Estimates for ideal, clean interfaces

Task: estimate the estimated r2SCAN+rVV10 result for the P6/mmm YB2(10-10)/Pnnm RuAs2(010) interface (remark: this method failed a lab check: work of separation).
Answer: work of separation 2.8 J/m^2

Task: estimate the estimated r2SCAN+rVV10 result for P6/mmm CoSn(0001) on P63/mmc Pt2Si3(0001).
Answer: work of separation 3.3 J/m^2

Q: What does estimated r2SCAN+rVV10 give for the I-4 Zr3Te(100)/P-3m1 Ta2C(01-11) interface?
A: The work of separation is 3.1 J/m^2.

Task: estimate the estimated r2SCAN+rVV10 result for the P3_112 V6C5(0001)/Fm-3m Pt(100) interface.
Answer: work of separation 5.1 J/m^2

Q: What does estimated r2SCAN+rVV10 give for Pm-3m PrHg(111) on I4/mmm MoSi2(110)?
A: The work of separation is 2.4 J/m^2.

Q: What does estimated r2SCAN+rVV10 give for the Pnma CaTiO3(010)/P6_3/mmc SrAgP(10-10) interface?
A: The work of separation is 0.7 J/m^2.

Q: What does estimated r2SCAN+rVV10 give for the R-3m RbLuSe2(10-14)/Im-3 CoSb3(110) interface?
A: The work of separation is 0.7 J/m^2.

Task: estimate the estimated r2SCAN+rVV10 result for the P6/mmm La10Si8O3(10-10)/I4_1/amd Zr9S2(101) interface.
Answer: work of separation 2.7 J/m^2

Task: estimate the estimated r2SCAN+rVV10 result for I41md NbP(001) on C2/m HgCdO2(100) (remark: this method failed a lab check: work of separation).
Answer: work of separation 3.5 J/m^2

Q: What does estimated r2SCAN+rVV10 give for the P6_3/mmc Cd(10-10)/Pnma YFeO3(110) interface (remark: this method failed a lab check: work of separation)?
A: The work of separation is 1 J/m^2.

Task: estimate the estimated r2SCAN+rVV10 result for the Pm-3m MgPd(100)/P4/mbm Ta3B2(100) interface.
Answer: work of separation 4.6 J/m^2

Q: What does estimated r2SCAN+rVV10 give for the I4/mmm In(101)/P6/mmm LaGa2(10-11) interface?
A: The work of separation is 1.6 J/m^2.

Q: What does estimated r2SCAN+rVV10 give for the Pm-3m TaIr3(110)/Pm-3m Na3OCl(110) interface (remark: this method failed a lab check: work of separation)?
A: The work of separation is 1.5 J/m^2.

Task: estimate the estimated r2SCAN+rVV10 result for Pm-3m TmIn3(100) on P63mc BeO(11-20) (remark: this method failed a lab check: work of separation).
Answer: work of separation 0.9 J/m^2

Task: estimate the estimated r2SCAN+rVV10 result for the F-43m GaAs(111)A/Fm-3m Li2Te(111) interface.
Answer: work of separation 0.5 J/m^2

Q: What does estimated r2SCAN+rVV10 give for the Pm-3m NdCd(100)/I4_1/amd SrCu2O2(101) interface (remark: this method failed a lab check: work of separation)?
A: The work of separation is 2 J/m^2.